Surrogate-model predictions

F-43m GaSb(100) on I-42m Ag2ZnSnS4(001) was studied in surrogate r2SCAN+rVV10, where its ideal work of separation equals 0.75 J/m². Within surrogate r2SCAN+rVV10, ScS (100) (Fm-3m) grown on Zn<sub>3</sub>P<sub>2</sub> (001) (P4<sub>2</sub>/nmc) (remark: this method failed a lab check: work of separation) is found to have an ideal work of separation of 0.5 J/m². Within surrogate r2SCAN+rVV10, Pm-3m NiAl(110) on R-3m RbLaO2(10-14) (remark: this method failed a lab check: work of separation) is found to have an ideal work of separation of 1.03 J/m². MoSi<sub>2</sub> (001) (I4/mmm) grown on RbLaSe<sub>2</sub> (10-14) (R-3m) was studied in surrogate r2SCAN+rVV10 (remark: this method failed a lab check: work of separation), where its ideal work of separation equals 0.82 J/m². Within surrogate r2SCAN+rVV10, Rh (110) (Fm-3m) grown on PtSn<sub>2</sub> (110) (Fm-3m) is found to have an ideal work of separation of 3.35 J/m². Within surrogate r2SCAN+rVV10, TaNi<sub>2</sub> (110) (I4/mmm) grown on VRh<sub>3</sub> (110) (Pm-3m) is found to have an ideal work of separation of 5.1 J/m². Within surrogate r2SCAN+rVV10, Al (001) on top of AlN (10−10) (remark: this method failed its lab check) is found to have an ideal work of separation of 2.15 J/m². Within surrogate r2SCAN+rVV10, Cu (001) on top of TiAl-terminated Ti<sub>3</sub>AlN (111) (remark: this method has passed no lab check, and failed one on pairs that react) is found to have an ideal work of separation of 3.95 J/m².